InZn2Sn (Pmm2) was studied in ML-r2SCAN meta-GGA, where its real part of the relative permittivity at 633 nm equals -35.4.
Within ML-r2SCAN meta-GGA, La3Ir2Ga9 (Immm) is found to have a real part of the relative permittivity at 633 nm of 3.5.
CuZn4 (C2/c) was studied in ML-r2SCAN meta-GGA, where its real part of the relative permittivity at 633 nm equals -17.1.
Sr5RhAu4 (P4/mmm) was studied in ML-r2SCAN meta-GGA, where its real part of the relative permittivity at 633 nm equals -4.9.
Li2Ag3Pd3 (Cmmm) was studied in ML-r2SCAN meta-GGA, where its real part of the relative permittivity at 633 nm equals -5.9.
Within ML-r2SCAN meta-GGA, Pd2CuSn (P3m1) is found to have a real part of the relative permittivity at 633 nm of -5.0.
LaMg2Al4 (Cmmm) was studied in ML-r2SCAN meta-GGA, where its real part of the relative permittivity at 633 nm equals -14.0.
CaPd2Ga2 (I4/mmm) was studied in ML-r2SCAN meta-GGA, where its real part of the relative permittivity at 633 nm equals -13.5.
Within ML-r²SCAN+rVV10, La4BiSbTi2 (P2/m) is found to have a real part of the relative permittivity at 633 nm of 3.5.
CaRh2Ga (Cmcm) was studied in ML-r2SCAN meta-GGA, where its real part of the relative permittivity at 633 nm equals -5.0.
Hf8Fe49Ge7 (Im-3m) was studied in ML-r2SCAN meta-GGA, where its real part of the relative permittivity at 633 nm equals -0.5.
Within ML-r2SCAN meta-GGA, La6Rh2NiPt (R3) is found to have a real part of the relative permittivity at 633 nm of -0.3.
Within ML-r²SCAN+rVV10, Cd2SnSbAs (Pmma) is found to have a real part of the relative permittivity at 633 nm of 9.9.
Ca2Ni3RuGa4 (P-4m2) was studied in ML-r2SCAN meta-GGA, where its real part of the relative permittivity at 633 nm equals -10.3.
Y4V2Mo3 (P-3m1) was studied in ML-r2SCAN meta-GGA, where its real part of the relative permittivity at 633 nm equals 0.0.
Within ML-r2SCAN meta-GGA, Pd2CuAu (P4/mmm) is found to have a real part of the relative permittivity at 633 nm of -8.7.
Within ML-r2SCAN meta-GGA, Ti12Pd8RuAu3 (P-31m) is found to have a real part of the relative permittivity at 633 nm of -3.6.
Co5Zn2GeB2 (P4/mbm) was studied in ML-r2SCAN meta-GGA, where its real part of the relative permittivity at 633 nm equals 0.5.
Within ML-r2SCAN meta-GGA, ScRu4PtSi2 (P4/mmm) is found to have a real part of the relative permittivity at 633 nm of 4.8.
LaInS (P4/nmm) was studied in ML-r²SCAN+rVV10, where its real part of the relative permittivity at 633 nm equals -2.4.
PrPtAs (I4_1md) was studied in ML-r2SCAN meta-GGA, where its real part of the relative permittivity at 633 nm equals 5.6.
Within ML-r2SCAN meta-GGA, La6Fe2CO (Fm-3m) is found to have a real part of the relative permittivity at 633 nm of -3.0.
La2Cu3Ag8P4Pd8Au11 (P4mm) was studied in ML-r2SCAN meta-GGA, where its real part of the relative permittivity at 633 nm equals -4.5.
ordered Al0.5Ga2.5Cu4 (I-4) was studied in ML-r2SCAN meta-GGA, where its real part of the relative permittivity at 633 nm equals -19.1.